# Properties predicted by machine learning for real and hypothetical materials (not simulated directly)

ML-r2SCAN+rVV10 gives Mn3Al12Ge10 in R-3m a shear modulus of 48.3 GPa.
ML-r2SCAN+rVV10 with HSE06 band edges gives CuAu (101) on top of SrF₂ (110) an electron barrier of 4.39 eV.
ML-HSE gives P₂O₂Mo in P2₁2₁2₁, #19 a predicted band gap of 0.92 eV.
ML-r²SCAN gives NaBaTiNbO6 in R3m a hole mass of 2.26 m_e.